Rough figures, taken from calculations and perturbed at random

## cubic Y2O3 (No. 206), defect pair of a nitrogen dopant on an oxygen site and a nitrogen dopant on an oxygen site
approximate hybrid DFT (HSE06) results
remark: N_O–N_O(+4) may not be converged; the host may rearrange around N_O–N_O(+4)
pairing energy for (N_O-N_O)^•••• formed from N_O^•• + N_O^•• (energy cost of separating the pair): 2.7 eV

## wurtzite GaN (No. 186), defect pair of a carbon dopant on a gallium site and a vacancy on the gallium sublattice
approximate hybrid DFT (HSE06) results
pairing energy for Fermi energy at mid-gap (energy cost of separating the pair): 1.66 eV

## bixbyite In2O3, defect pair of a carbon dopant on an oxygen site and a zirconium dopant on an indium site
approximate hybrid DFT (HSE06) results
remark: C_O–Zr_In(+7) may not be converged; C_O(+6) may not be converged
pairing energy for (C_O-Zr_In)^••••••• formed from C_O^•••••• + Zr_In^• (energy cost of separating the pair): -2.22 eV

## diamond cubic Si, defect pair of tin at a substitutional site and hydrogen at an interstitial site
approximate hybrid DFT (HSE06) results
pairing energy for (Sn_Si-H_i)′ formed from Sn_Si^× + H_i′ (energy cost of separating the pair): 0.31 eV

## m-HfO2, defect pair of a lutetium dopant on a hafnium site and a sulfur dopant on an oxygen site
approximate hybrid DFT (HSE06) results
remark: a level of Lu_Hf–S_O may be missing
pairing energy for Fermi energy at mid-gap (energy cost of separating the pair): 0.35 eV

## beta-Ga2O3, defect pair of an aluminum dopant on a gallium site and a nitrogen dopant on an oxygen site
approximate hybrid DFT (HSE06) results
pairing energy for Fermi energy at mid-gap (energy cost of separating the pair): -0.29 eV

## alpha-Al2O3 (R-3c), Si on Al's site next to Zn on Al's site
approximate hybrid DFT (HSE06) results
pairing energy for neutral pair from neutral constituents (energy cost of separating the pair): 7.64 eV

## 4H-SiC (P63mc), Mg on Si's site next to a vacancy of Si
approximate hybrid DFT (HSE06) results
remark: Mg_Si–v_Si(-1) can rearrange into a lower defect; the host may rearrange around Mg_Si–v_Si(-1); Mg_Si–v_Si(-2) can rearrange into a lower defect; Mg_Si–v_Si can rearrange into a lower defect
(−1/−2) charge transition level above the VBM: 1.45 eV

## MgO (No. 225), interstitial titanium diffusion, rock-salt, charge state +2, unpaired electrons: 2
approximate DFT (r2SCAN) results
remark: In r2SCAN a form with the displaced host atom further from the guest, or the host further rearranged, lies up to 0.2 eV below the lowest compact form
3D migration barrier: 0.56 eV

## A-type La2O3, defect pair of a hafnium dopant on a lanthanum site and a silicon dopant on a lanthanum site
approximate hybrid DFT (HSE06) results
remark: the host may rearrange around Hf_La–Si_La(+4)
pairing energy for (Hf_La-Si_La)^•••• formed from Hf_La^• + Si_La^• + 2 h⁺ (energy cost of separating the pair): 0.28 eV

## zinc-blende InP (F-43m), S on P's site next to a vacancy of In
approximate hybrid DFT (HSE06) results
remark: S_P–v_In can rearrange into a lower defect; v_In can rearrange into a lower defect
pairing energy for Fermi energy at mid-gap (energy cost of separating the pair): 1.43 eV

## wurtzite BeO (No. 186), fluorine dopant on an oxygen site
approximate hybrid DFT (HSE06) results
remark: some electrons of F_O(-3) may be the host's own
(−1/−3) charge transition level above the VBM: 8.97 eV

## HfZrO4 (No. 7), defect pair of a silicon dopant on a hafnium site and a strontium dopant on a hafnium site, an ordered alloy
approximate hybrid DFT (HSE06) results
remark: the host may rearrange around Si_Hf–Sr_Hf(0)
pairing energy for neutral pair from neutral constituents (energy cost of separating the pair): 1.46 eV

## wurtzite AlN (No. 186), defect pair of a carbon dopant on a nitrogen site and a carbon dopant on a nitrogen site
approximate hybrid DFT (HSE06) results
pairing energy for (C_N-C_N)′ formed from C_N′ + C_N^× (energy cost of separating the pair): 0.23 eV

## monoclinic ZrO2, defect pair of a carbon dopant on an oxygen site and a germanium dopant on a zirconium site
approximate hybrid DFT (HSE06) results
pairing energy for (C_O-Ge_Zr)′′ formed from C_O′′ + Ge_Zr^× (energy cost of separating the pair): 0.93 eV

## zinc-blende GaP (No. 216), defect pair of a zinc dopant on a gallium site and a vacancy on the phosphorus sublattice
approximate hybrid DFT (HSE06) results
remark: v_P can rearrange into a lower defect
pairing energy for neutral pair from neutral constituents (energy cost of separating the pair): 1.99 eV

## HfSiO4 (I41/amd), vacancy of Hf next to a vacancy of O
approximate hybrid DFT (HSE06) results
pairing energy for (V_Hf-V_O)^× formed from V_Hf′′ + V_O^•• (energy cost of separating the pair): 3.04 eV

## quartz (SiO2) (No. 154), defect pair of an aluminum dopant on a silicon site and a magnesium dopant on a silicon site
approximate hybrid DFT (HSE06) results
remark: the host may rearrange around Al_Si–Mg_Si(+2); the host may rearrange around Mg_Si(+1); a lower state of Mg_Si(+1) may be missing
pairing energy for (Al_Si-Mg_Si)^•• formed from Al_Si^• + Mg_Si^• (energy cost of separating the pair): 2.13 eV

## InGaAs2 (No. 115), interstitial platinum diffusion, ordered zinc-blende, charge state 0
approximate DFT (r2SCAN) results
3D migration barrier: 0.09 eV

## sphalerite-type CdTe, defect pair of a silver dopant on a cadmium site and a vacancy on the tellurium sublattice
approximate hybrid DFT (HSE06) results
(+1/−1) charge transition level below the CBM: -0.08 eV

## GeO2 (No. 152), interstitial phosphorus diffusion, α-quartz, charge state +5
approximate hybrid DFT (HSE06) results
migration barrier height along [0 0 1]: 2.49 eV

## Ge (No. 227), interstitial tungsten diffusion, diamond-cubic, charge state +1, unpaired electrons: 1
approximate DFT (r2SCAN) results
remark: The search reached its limit of time before it had tried every likely hop, so a lower path is likelier than usual; If the spin changes on the way, to 3 unpaired electrons, the barrier in r2SCAN in the smaller cell could be as low as 0.66 eV
3D migration barrier: 1.5 eV

## zinc-blende SiGe, defect pair of an arsenic dopant on a silicon site and a vacancy on the silicon sublattice, an ordered alloy
approximate hybrid DFT (HSE06) results
remark: As_Si–v_Si(+1) can rearrange into a lower defect
pairing energy for (As_Si-V_Si)^• formed from As_Si^• + V_Si^× (energy cost of separating the pair): 0.21 eV

## β-Si3N4, defect pair of a carbon dopant on a silicon site and a titanium dopant on a silicon site
approximate hybrid DFT (HSE06) results
pairing energy for neutral pair from neutral constituents (energy cost of separating the pair): 0.28 eV